ML-r²SCAN with HSE06's shift gives non-crystalline TiOxNy (N/(N+O) = 0.43) (remark: a learned potential made the glass; this method failed a lab check) a predicted optical band gap (Tauc) of 2.93 eV.